Machine-learned estimates follow: all values approximate what the named method would give, and none is a calculation or measurement. Some random noise has been added.

For the binding energy of the added interstitial for an extra Sc atom between lattice sites bound to a single Zn4V defect in Si (silicon) (remark: all defects neutral), the ML-estimated HSE value is about 2.5 eV.
The predicted binding energy of the complex (energy cost of separating the pair) for neutral pair from neutral constituents for Ga on Ge's site next to Nb on Ge's site in diamond-cubic Ge (Fd-3m), using ML-estimated HSE, is 0.80 eV.
As for a nearest-neighbor Bi(Te)–Cl(Te) pair in cubic cadmium(II) telluride, the binding energy of the complex (energy cost of separating the pair) for neutral pair from neutral constituents with ML-estimated HSE comes out at 1.0 eV.
Note on the PtZn (relaxed from COD 1522602)/SiGe(110) interface with C on the Si sublattice (remark: an idealized interface): bulk-to-interface transfer energy (dopant energy at the best interface site minus that in the semiconductor) with ML-estimated r²SCAN is -0.5 eV.
In the case of the (V$_{Se}$ + Hf$_{i}$) complex in 2H-WSe$_2$, the binding energy of the complex (positive means attraction) for neutral pair from neutral constituents from ML-estimated HSE is 2.9 eV.
Based on ML-estimated HSE, the neutral-interstitial binding energy for diamond cubic Si (Fd-3m) containing a single Pt interstitial attached to the As2V complex is estimated at about 3.86 eV.
Evaluating the total binding energy (fully separated minus clustered, neutral charge states throughout) for the vacancy-centred AsSb3V cluster in germanium (Ge) with ML-estimated HSE gives 6.1 eV.
Note that the ML-estimated HSE binding energy of the complex for neutral defects (> 0 is attractive) for H on C's site next to Se on C's site in 3C-SiC (F-43m) is 3.05 eV.
ML-estimated HSE | a complex of a substitutional Mo impurity at the Si site and a substitutional P impurity at the O site in zircon-type ZrSiO₄ | Eb (positive if bound) for neutral defects | 2.47 eV
When a substitutional Be atom at the Si(110) face beneath a layer of Er (hcp) (remark: an idealized interface) is treated with ML-estimated r²SCAN, the bulk-to-interface transfer energy (dopant energy at the best interface site minus that in the semiconductor) is -2.7 eV.
We consider the B-S pair (B_i–S_i) in diamond cubic Si (Fd-3m), for which the ML-estimated HSE association energy (neutral pair from neutral constituents, positive means attraction) is 2.41 eV.
According to ML-estimated r²SCAN, the segregation energy (minimum dopant energy over interface sites minus its energy within the semiconductor) for Sc at an interstitial site at the boundary between Si(100) and a film of Re2P (relaxed from COD 9009204) (remark: an idealized interface) equals -3.1 eV.
The ML-estimated r²SCAN work of adhesion (energy per area to part the interface into relaxed surfaces, leaving the impurity where the energy is lower) for AlF3(01-12) covered first with S at a coverage of 2/3 ML and then with Al(111) (remark: not checked against measurements) is 0.6 J m⁻².
Our ML-estimated HSE estimate of the binding energy (positive means attraction) for neutral defects for the silver-vacancy pair (Ag<sub>i</sub>–V<sub>Si</sub>) in Si is 3.72 eV.
